ML estimates.

With ML-r2SCAN on a learned potential's paths, we obtain for migration of the O vacancy in Fe₂O(BO₃) warwickite (space group P2₁/c) (ion charge: -2, path: the easiest) an E_m of 0.8 eV. Calculations on a-Ta₀.₇₃Mg₀.₂₇O₂.₀₉₅ with ML-r2SCAN with HSE06's shift (remark: a learned potential made the glass; this method failed a lab check) yield an estimated band gap energy by the Tauc method of 4.8 eV. With ML-r2SCAN with HSE06 band edges, we obtain for Ba substituting for Rb (Ba_Rb) in RbCu₂VS₄ (space group Ama2) (growth conditions most conducive to defect formation) (remark: further charges may be stable) a formation energy (E_F = E_g/2) of 0.2 eV. Calculations on CaGa₂SiN₄ (space group Cmcm) with ML-r2SCAN meta-GGA yield an enthalpy of formation of -0.9 eV atom⁻¹. With ML-r2SCAN+U, we obtain for Sn₆MoW₂F₂₄ (space group R3) an effective mass of electrons of 21 mₑ. Calculations on CaAg₄F₆ (space group P1) with ML-r2SCAN meta-GGA yield a hole effective mass of 9 mₑ. With ML-r2SCAN+rVV10, we obtain for a Li₂S (110) (Fm3̄m)/ZnS (110) (F4̄3m) stack (remark: this method failed a lab check) a work of interfacial separation of 1.1 J m-2. Calculations on Co₀.₇₂Ir₀.₁₅Pt₀.₁₃ metallic glass with ML-r2SCAN meta-GGA (remark: a learned potential made the glass; the modulus is about 15% above a fully relaxed glass's) yield a modulus of elasticity in tension of 152 GPa. With ML-r2SCAN meta-GGA, we obtain for the a-SiO₂/a-HfO₂ interface with SrO_x interlayer (Sr dose 10.9×10¹⁴ cm⁻²) (remark: a learned potential made the glass; this method failed a lab check; the HfO2 is largely crystalline) a ΔV_T of -1.15 V. Calculations on a (100) slab of aluminium tantalate (space group Pbcm) (from the bulk band edges) with ML-r2SCAN meta-GGA yield an E_vac − E_VBM of 7.9 eV. Calculations on Na₃Cu₃O₄ (space group P1̄) with ML-HSE06 hybrid DFT yield an electronic contribution to the dielectric constant of 4.2. Calculations on the (10-11) surface of Mg2ScAl2Si2N4 (space group R-3m) with ML-r2SCAN+rVV10 yield a work function of 3.5 eV. Calculations on a PtSn₂ (111) (Fm3̄m)/Bi₂Al₄O₉ (100) (Pbam) stack, coincidence cell 3 with ML-r2SCAN+rVV10 (remark: this method failed a lab check) yield a work of interfacial separation of 0.6 J m-2. Calculations on amorphous Ga0.8Zr0.2O0.97N0.42 on Ge7Sn with ML-r2SCAN with hybrid band edges (remark: a learned potential made the glass; this method failed a lab check) yield a CBO (Ga₀.₈Zr₀.₂O₀.₉₇N₀.₄₂ relative to Ge₇Sn) of 1.2 eV. With ML-r2SCAN on a learned potential's paths, we obtain for migration of the N vacancy in Zn₂N (space group Pbcn) (path: the easiest) an E_m of 1.4 eV. Calculations on a (0001) slab of ZnFeCoSbPb₄ (space group R3̄) with ML-RPBE yield a work function of 3.8 eV.